ML estimates (not simulated directly)

Crystal	Symmetry	System	Method	Energy of formation [eV]
CaBe2N2	P-3m1	neutral N vacancy, N-rich	ML-r2SCAN	5.12
intermetallic Ba2Al6PdPt6	P4mm, #99	neutral platinum-site vacancy (V_{Pt}), Pt-rich	ML-r2SCAN	1.76
RbTlI4	P21/c	neutral Tl vacancy, Tl-rich	ML-r2SCAN+rVV10	2.34
Cu5AgP	P4/mmm	neutral Ag vacancy, Ag-rich	ML-r2SCAN	0.56
scandium aluminum nitride Sc2AlN3	Pnma, #62	neutral scandium-site vacancy (V_{Sc}), Sc-rich	ML-r2SCAN	8.89
gallium nitride GaN	Fm-3m, #225	neutral nitrogen-site vacancy (V_{N}), N-rich	ML-r2SCAN	1.71
Sc5Ir2In4	Pbam	neutral Sc vacancy, Sc-rich	ML-r2SCAN	2.14
intermetallic V2W3Al	P-3m1, #164	neutral aluminum-site vacancy (v_{Al}), Al-rich	ML-r2SCAN	3.54
intermetallic IrIn2	Fddd, #70	neutral iridium-site vacancy (V_{Ir}), Ir-rich	ML-r2SCAN	0.69
MnCN2	P63/mmc, #194	neutral nitrogen-site vacancy (V_{N}), N-rich	ML-r2SCAN	2.38
copper platinum oxide CuPt3O6	Cmmm, #65	neutral oxygen-site vacancy (V_{O}), O-rich	ML-r2SCAN	2.39
Hg2OS	P-1	neutral O vacancy, O-rich	ML-r2SCAN	1.59
vanadium tungsten carbide VWC2	P63/mmc, #194	neutral vanadium-site vacancy (v_{V}), V-rich	ML-r2SCAN	2.92
magnesium scandium indium sulfide MgScInS4	R3, #146	neutral sulfur-site vacancy (V_{S}), S-rich	ML-r2SCAN+rVV10	2.60
zirconium indium carbide Zr2InC	P63/mmc, #194	neutral carbon-site vacancy (V_{C}), C-rich	ML-r2SCAN	3.69
Li5V4N8	P2	neutral N vacancy, N-rich	ML-r2SCAN	1.74
hafnium carbide Hf7C8	P-1, #2	neutral carbon-site vacancy (V_{C}), C-rich	ML-r2SCAN	0.52
CeEr3S6	P21/m	neutral Ce vacancy, Ce-rich	ML-r2SCAN+rVV10	6.38
titanium zinc nitride Ti4ZnN2	Cmcm, #63	neutral nitrogen-site vacancy (V_{N}), N-rich	ML-r2SCAN	4.72
LiInCr2O8	C2/c	neutral O vacancy, O-rich	ML-r2SCAN	2.80
InGeSe3	R-3, #148	neutral selenium-site vacancy (V_{Se}), Se-rich	ML-r2SCAN+rVV10	1.76
Ca2Y2CuGe3Al4	P-3m1, #164	neutral copper-site vacancy (V_{Cu}), Cu-rich	ML-r2SCAN	1.41
gallium titanium nitride GaTi6N3	P21/m, #11	neutral nitrogen-site vacancy (V_{N}), N-rich	ML-r2SCAN	4.18
intermetallic Pt6Pb5	P21/m, #11	neutral platinum-site vacancy (V_{Pt}), Pt-rich	ML-r2SCAN	0.15
manganese vanadium oxide Mn3VO6	Cm, #8	neutral vanadium-site vacancy (v_{V}), V-rich	ML-r2SCAN	6.68
vanadium silver oxide V2Ag2O5	C2/m, #12	neutral vanadium-site vacancy (v_{V}), V-rich	ML-r2SCAN	6.09
Ga2S3	P6122	neutral Ga vacancy, Ga-rich	ML-r2SCAN+rVV10	3.82
ZrSi2	Cmcm	neutral Zr vacancy, Zr-rich	ML-r2SCAN	3.81
MgZn8Si3Pd2S16	Pmn21, #31	neutral sulfur-site vacancy (V_{S}), S-rich	ML-HSE06	2.45
ZnAlSbTe	P2221	neutral Zn vacancy, Zn-rich	ML-r2SCAN	1.84
hafnium tantalum titanium nitride Hf7TaTi32N40	Pm, #6	neutral nitrogen-site vacancy (V_{N}), N-rich	ML-r2SCAN	1.22
GdAl2VTeO10	C2	neutral Te vacancy, Te-rich	ML-r2SCAN	10.32